According to ML-r2SCAN meta-GGA, a MgIn contact on AlGaN2 (10-10) has an interface energy of 0.72 J m⁻².
At the ML-r2SCAN meta-GGA level, a tin contact on cadmium sulfide (10-10) shows an interface energy of 0.38 J m⁻².
According to ML-r2SCAN meta-GGA, MoN on InGaAs2(110) has an interface energy of -2.01 J m⁻².
At the ML-r2SCAN meta-GGA level, a Pt3Te4 contact on α-Ga2O3 (0001) shows an interface energy of 1.36 J m⁻².
At the ML-r2SCAN meta-GGA level, an ErZn12 contact on indium arsenide (110) shows an interface energy of 0.64 J m⁻².
According to ML-r2SCAN meta-GGA, a Zr3Ga2 contact on beryllium telluride (110) has an interface energy of 0.25 J m⁻².
At the ML-r2SCAN meta-GGA level, a scandium phosphide contact on Cd2SeTe (110) shows an interface energy of 0.30 J m⁻².
At the ML-r2SCAN meta-GGA level, ZrC on SiGe(110) shows an interface energy of 0.80 J m⁻².
According to ML-r2SCAN meta-GGA, a RuSb contact on aluminum arsenide (110) has an interface energy of 0.82 J m⁻².
According to ML-r2SCAN meta-GGA, a NbSn2 contact on 4H-SiC (0001) has an interface energy of 1.78 J m⁻².
According to ML-r2SCAN meta-GGA, a scandium dodecaboride contact on gallium arsenide (100) has an interface energy of 1.58 J m⁻².
According to ML-r2SCAN meta-GGA, a MoIr contact on gallium phosphide (100) has an interface energy of 1.09 J m⁻².
According to ML-r2SCAN meta-GGA, a Lu5Si3 contact on silicon (100), with Se segregation has an interface energy of 0.41 J m⁻².
According to ML-r2SCAN meta-GGA, Sc on CdSe(10-10) has an interface energy of -2.31 J m⁻².
At the ML-r2SCAN meta-GGA level, a NbRh contact on beryllium telluride (110) shows an interface energy of 0.78 J m⁻².
At the ML-r2SCAN meta-GGA level, a molybdenum mononitride contact on cadmium sulfide (000-1) shows an interface energy of -2.39 J m⁻².